These calculated values have been blurred a little, so none is exact.

With approximate r2SCAN, the mean segregation energy ΔE<sub>seg</sub> per point defect for the (134) Σ13 coincidence-site-lattice boundary of rhodium with an interstitial oxygen atom in hole 2 is -1.42 eV.
With exchange and correlation described by approximate r2SCAN, the mean segregation energy ΔE<sub>seg</sub> per point defect for the Σ13(320) boundary of Mo with S segregated to both the spacious and the compact substitutional site is about -2.16 eV.
[approximate r2SCAN] The mean segregation energy ΔE<sub>seg</sub> per point defect for the Mo Σ11(113) GB with a loose-site vacancy and co-segregated interstitials O (site 1) and S (site 3) is about -2.05 eV.
The approximate r2SCAN (Ansatz, on a learned potential's structure, coarse mesh, cutoff ev: 650) value of the mean segregation energy ΔE<sub>seg</sub> per point defect for a (11-22) grain boundary in ruthenium with oxygen occupying interstitial position 3 is -0.54 eV.
Here the mean segregation energy ΔE<sub>seg</sub> per point defect for the Si-doped Cu Σ17(223) grain boundary (interstitial positions 1 and 2 both occupied) is given by approximate r2SCAN as about -0.29 eV.
